Surrogate-model predictions

{"formula": "wurtzite BeO", "case": "B replacing a Be atom paired with Ga replacing a Be atom", "xc": "ML-estimated HSE06", "reaction energy gain for B_Be(-1) + Ga_Be(-1) → B_Be–Ga_Be(-2) [eV]": 1.07}
{"formula": "GaAs", "sg": "F-43m", "case": "0 state of Ga-site W with an adjacent Ga vacancy, zinc-blende", "xc": "surrogate r2SCAN", "migration barrier [eV]": 2.25}
{"formula": "rutile GeO2", "sg": "P42/mnm", "case": "Y in place of one Ge atom paired with a Li atom at an interstitial site", "xc": "ML-estimated HSE06", "reaction energy gain for Y_Ge(-1) + Li_i(+1) → Y_Ge–Li_i(0) [eV]": 0.53}
{"formula": "corundum (Al2O3)", "case": "N on O's site next to interstitial Fe", "xc": "estimated HSE06", "fixed-charge binding energy (q = +3) [eV]": 0.87}
{"formula": "silicon", "case": "one Pd atom in place of a host Si atom and the Pt_Si substitutional defect on neighbouring sites", "xc": "ML-estimated HSE06", "binding energy (positive if they attract) (between neutral defects) [eV]": 1.22}
{"formula": "rock-salt TiC", "case": "substitutional Cd on the Ti sublattice diffusing with a Ti vacancy", "xc": "ML-r2SCAN", "rate-limiting migration barrier [eV]": 4.95}
{"formula": "h-BN", "case": "F_N substitution next to zirconium on the boron site", "xc": "ML-predicted HSE06", "remark": "shallow levels aren't counted", "transition level above valence band (-1/-2) [eV]": 5.43}
{"formula": "wurtzite AlN", "case": "Cr at an interstitial site paired with interstitial H at nearest-neighbour distance", "xc": "estimated HSE06", "remark": "shallow levels aren't counted", "thermodynamic +2/+1 level above the valence band [eV]": 2.02}